Rough figures, taken from calculations and perturbed at random

zincite (ZnO), H-Ag pair (Hᵢ–Ag_{Zn}) by approximate HSE → pair binding energy (isolated defects minus complex) for Ag_{Zn}[0] + Hᵢ[+] ⇌ (Ag_{Zn}-Hᵢ)[+] 0.63 eV
HfZrO₄ (Pc), N-Ga pair (N_{O}–Ga_{Hf}), ordered alloy phase by approximate HSE (remark: Ga_Hf–N_O(-4) can rearrange into a lower defect; some electrons of Ga_Hf–N_O(-4) may be the host's own; the host may rearrange around Ga_Hf–N_O(-4); some electrons of Ga_Hf(-3) may be the host's own; the host may rearrange around Ga_Hf(-3)) → pair binding energy (isolated defects minus complex) for Ga_{Hf}[3−] + N_{O}[−] ⇌ (Ga_{Hf}-N_{O})[4−] -0.56 eV
wurtzite AlN (P6₃mc), H-Mg pair (Hᵢ–Mg_{Al}) by approximate HSE → pair binding energy (isolated defects minus complex) for Mg_{Al}[0] + Hᵢ[+] ⇌ (Mg_{Al}-Hᵢ)[+] 0.44 eV
wurtzite GaN (P6₃mc), C-Al pair (C_{Ga}–Al_{Ga}) by approximate HSE (remark: at or just beyond a band edge in HSE06) → (+/0) CTL above the VBM 3.16 eV
ZrO2 (P21/c), S migration by the vacancy mechanism, monoclinic, on O's site, paired with a vacancy of O, charge +2 by approximate r²SCAN → E_mig within the (1 0 0) plane 2.67 eV
hexagonal La₂O₃, N-Hf pair (N_{O}–Hf_{La}) by approximate HSE (remark: a level of Hf_La–N_O(-1) may be missing) → (0/−) CTL above the VBM 5.04 eV
zinc-blende GaAs, vacancy-S pair (V_{As}–S_{As}) by approximate HSE (remark: S_As–v_As can rearrange into a lower defect; v_As can rearrange into a lower defect) → pair binding energy (isolated defects minus complex) for S_{As}[+] + V_{As}[+] ⇌ (S_{As}-V_{As})[2+] 0.09 eV
β-Ga₂O₃ (C2/m), H-Cl pair (Hᵢ–Cl_{O}) by approximate HSE → pair binding energy (isolated defects minus complex) for Cl_{O}[+] + Hᵢ[+] ⇌ (Cl_{O}-Hᵢ)[2+] 0.06 eV
ferroelectric orthorhombic HfO₂, Zr-C pair (Zr_{Hf}–C_{O}) by approximate HSE (remark: C_O–Zr_Hf(+6) has rearranged away from the named sites; the host may rearrange around C_O–Zr_Hf(+6); C_O–Zr_Hf(+6) may not be converged; the host may rearrange around C_O–Zr_Hf(+4); C_O–Zr_Hf(+4) may not be converged) → (6+/4+) CTL above the VBM 2.29 eV
diamond cubic Si, Co-Sn pair (Coᵢ–Sn_{Si}) by approximate HSE → pair binding energy (isolated defects minus complex) for EF at midgap 0.29 eV
cubic diamond (C), S-Ge pair (S_{C}–Ge_{C}) by approximate HSE → (+/0) CTL above the VBM 3.09 eV
4H-SiC, P-O pair (P_{C}–O_{C}) by approximate HSE → pair binding energy (isolated defects minus complex) for O_{C}[0] + P_{C}[+] ⇌ (O_{C}-P_{C})[+] 0.64 eV
2H-WSe₂ (P6₃/mmc), P-N pair (P_{Se}–N_{Se}) by approximate HSE (remark: N_Se–P_Se(-2) has its parts in two layers) → (−/2−) CTL above the VBM 0.35 eV
cassiterite (SnO₂), Ta-Sb pair (Ta_{Sn}–Sb_{Sn}) by approximate HSE → pair binding energy (isolated defects minus complex) for Sb_{Sn}[+] + Ta_{Sn}[+] ⇌ (Sb_{Sn}-Ta_{Sn})[2+] -0.51 eV
cubic Y₂O₃, O-Si pair (Oᵢ–Si_{Y}) by approximate HSE → pair binding energy (isolated defects minus complex) for Si_{Y}[+] + Oᵢ[2−] ⇌ (Si_{Y}-Oᵢ)[−] 1.17 eV
MgO (Fm-3m), Ti-Al pair (Ti_{Mg}–Al_{Mg}) by approximate HSE → pair binding energy (isolated defects minus complex) for Al_{Mg}[+] + Ti_{Mg}[+] ⇌ (Al_{Mg}-Ti_{Mg})[2+] -0.15 eV
α-Al₂O₃ (R-3c), Ti-Ge pair (Ti_{Al}–Ge_{Al}) by approximate HSE (remark: some electrons of Ge_Al–Ti_Al(-3) may be the host's own) → pair binding energy (isolated defects minus complex) for Ge_{Al}[2−] + Ti_{Al}[−] ⇌ (Ge_{Al}-Ti_{Al})[3−] -0.08 eV
AlAs (F-43m), Ar migration by the interstitial mechanism, zinc-blende, charge 0 by approximate HSE → migration barrier in all three dimensions 1.16 eV
fcc Rh (Fm-3m), diffusion of Rh-site Ta via Rh vacancies by approximate r²SCAN → migration barrier in all three dimensions 1.89 eV
beta-Si3N4 (P63/m), P on Si's site next to Ti on Si's site by approximate HSE → (+/0) CTL above the VBM 2.63 eV
c-BN, Si-S pair (Si_{B}–S_{N}) by approximate HSE → pair binding energy (isolated defects minus complex) for EF at the CBM 0.18 eV
rhombohedral LaAlO₃ (R-3c), Hf-F pair (Hf_{Al}–F_{O}) by approximate HSE → (2+/+) CTL above the VBM 5.65 eV
alpha-quartz SiO₂, vacancy-vacancy pair (V_{Si}–V_{O}) by approximate HSE (remark: v_O–v_Si(-2) may not be converged; v_O–v_Si(-4) may not be converged) → (2−/4−) CTL above the VBM 8.44 eV
zinc-blende SiGe (F-43m), Sn on Ge's site next to interstitial H, an ordered alloy by approximate HSE (remark: Sn_Ge(0) can rearrange into a lower defect) → pair binding energy (isolated defects minus complex) for neutral defects 0.4 eV